monoclinic RbSc5S8 [Pc, No. 7] by ML-r2SCAN meta-GGA → static ε_r 19.0
orthorhombic CsYZnSe3 [Cmcm, No. 63] by ML-r2SCAN and r2SCAN+rVV10 → static ε_r 10.5
orthorhombic Cs4K2Na3Ti3F18 [Immm, No. 71] by ML-r2SCAN+U and HSE06 → static ε_r 7.4
trigonal Mn2PtO6 [P-31m, No. 162] by ML-PBEsol+U → static ε_r 17.5
La2Ag2O2TeSe [P4mm] by ML-r2SCAN meta-GGA → static ε_r 21.2
CdHgRu3Se8 [Cc] by ML-r2SCAN meta-GGA → static ε_r 22.6
rhombohedral CaLa2SnO6 [R3, No. 146] by ML-r2SCAN meta-GGA → static ε_r 19.7
CsMg2AlTe4 [I-42m] by ML-r2SCAN+rVV10 → static ε_r 8.0
Ge2Hf2O7 [P1] by ML-r2SCAN+U and HSE06 → static ε_r 14.3
tetragonal Sr2CaPbSe4 [P4/mmm, No. 123] by ML-r2SCAN and r2SCAN+rVV10 → static ε_r 28.8
BaO2 [Immm] by ML-r2SCAN meta-GGA → static ε_r 13.5
rhombohedral Li4BaBi2 [R-3m, No. 166] by ML-r2SCAN and r2SCAN+rVV10 → static ε_r 17.6
triclinic AgIn5Hf2(BO3)8 [P-1, No. 2] by ML-r2SCAN meta-GGA → static ε_r 11.0
trigonal RbHfIO6 [P312, No. 149] by ML-r2SCAN meta-GGA → static ε_r 7.9
Sr3SnSe3S [R3m] by ML-r2SCAN+rVV10 and HSE06 → static ε_r 22.7
monoclinic CaLaMnFeO6 [Pc, No. 7] by ML-r2SCAN+U and HSE06 → static ε_r 30.2
Sr3CaB8C8 [C2/m] by ML-r2SCAN meta-GGA → static ε_r 17.5
monoclinic Sr3Ga2P4 [C2/c, No. 15] by ML-r2SCAN meta-GGA → static ε_r 16.7
triclinic Na2LiAuF6 [P-1, No. 2] by ML-r2SCAN+U, with HSE06's ε∞ → static ε_r 5.73
KCaH3 [Pnma] by ML-r2SCAN+U and HSE06 → static ε_r 8.3
cubic Sr2NiMoO6 [Fm-3m, No. 225] by ML-PBEsol+U → static ε_r 26.1
BaTiSnPtO7 [P3] by ML-r2SCAN meta-GGA → static ε_r 13.8
ZnGa2Te4 [I-4] by ML-r2SCAN and r2SCAN+rVV10 → static ε_r 11.5
triclinic Sb2OS2 [P-1, No. 2] by ML-r2SCAN and r2SCAN+rVV10 → static ε_r 27.7